Estimates for ideal, clean interfaces

Xe(100) [Fm-3m]/AlInAs₂(112) [P-4m2] [zincblende (110)] stack
functional: ML-r2SCAN+rVV10
work of separation: 0.18 J/m²

P-6m2 MoC(10-10) on C2/m As2Te3(100)
functional: ML-r2SCAN+rVV10
remark: this method failed a lab check: work of separation
work of separation: 0.72 J/m²

ThNi₂(10-10) [P6/mmm]/K₂S(110) [Fm-3m] stack
functional: ML-r2SCAN+rVV10
remark: this method failed a lab check: work of separation
work of separation: 1.14 J/m²

LaCd(110) [Pm-3m]/AuSn(10-11) [P6₃/mmc] stack
functional: ML-r2SCAN+rVV10
work of separation: 2.21 J/m²

TaIr₃(100) [Pm-3m]/HfMo₂(111) [Fd-3m] stack
functional: ML-r2SCAN+rVV10
work of separation: 6.18 J/m²

Ti₆Ge₅(010) [Ibam]/ScAl₃(100) [Pm-3m] stack
functional: ML-r2SCAN+rVV10
work of separation: 2.51 J/m²

PrMg(100) [Pm-3m]/AlP(100) [F-43m] stack
functional: ML-r2SCAN+rVV10
remark: this method failed a lab check: work of separation
work of separation: 2.91 J/m²

Ru(10-10) [P6₃/mmc]/Ca₂SnO₄(101) [Pbam] stack
functional: ML-r2SCAN+rVV10
remark: this method failed a lab check: work of separation
work of separation: 1.55 J/m²

Pd₄Se(100) [P-42₁c]/Cu₃TaSe₄(110) [P-43m] stack
functional: ML-r2SCAN+rVV10
remark: this method failed a lab check: work of separation
work of separation: 1.63 J/m²

Ni₃C(01-12) [R-3c]/ScAl₃(111) [Pm-3m] stack
functional: ML-r2SCAN+rVV10
work of separation: 4.09 J/m²

ZrB₂(0001) [P6/mmm]/Mg(0001) [P6₃/mmc] stack
functional: ML-r2SCAN+rVV10
work of separation: 4.09 J/m²

P63/mmc Mg(10-11) on Fm-3m Al(100)
functional: ML-r2SCAN+rVV10
work of separation: 1.66 J/m²

Im-3m Na(110) on Cmcm YSi(010)
functional: ML-r2SCAN+rVV10
work of separation: 0.7 J/m²

SrTl(110) [Pm-3m]/Pb₂ZrTiO₆(100) [I4mm] [perovskite (110)] stack
functional: ML-r2SCAN+rVV10
remark: this method failed a lab check: work of separation
work of separation: 1.94 J/m²

Pt(100) [Fm-3m]/CdS(100) [F-43m] stack
functional: ML-r2SCAN+rVV10
remark: this method failed a lab check: work of separation
work of separation: 2.59 J/m²

Mo₃B₂(110) [P4/mbm]/La₂O₂Te(103) [I4/mmm] stack
functional: ML-r2SCAN+rVV10
remark: this method failed a lab check: work of separation
work of separation: 1.58 J/m²